About these data: all values are estimated by a machine-learned model of the named method and are neither calculated nor measured. Some random noise has been added.

The entry for a vacancy left by a missing O atom immediately neighbouring substitutional Cl on the O site in Sc2O3 (Ia-3) records the surrogate HSE06 neutral binding energy (referenced to the two isolated neutral defects, positive if pairing is favoured) as -0.15 eV.
For a vacant Si site as a nearest neighbour of Fe substituting for Si in 4H-SiC (remark: all defects neutral), the pairwise binding energy expected from surrogate HSE06 is 1.3 eV.
Here the pair stabilization energy (energy saved by combining two neutral defects into a neutral complex) for the Al interstitial paired with an interstitial vanadium atom at nearest-neighbour distance in tetragonal SrTiO3 is given by surrogate HSE06 as 0.94 eV.
The predicted binding energy (drop in energy from two distant neutral defects to one neutral pair) for F on the Se sublattice as a nearest neighbour of Mn at an interstitial site in zinc-blende ZnSe, using surrogate HSE06, is 1.1 eV.
The surrogate HSE06 data give the neutral-pair binding energy (positive when the pair is more stable than its separate neutral parts) for one Ru atom in an interstitial position directly beside interstitial S in MoS2 (P63/mmc) as 1.3 eV.
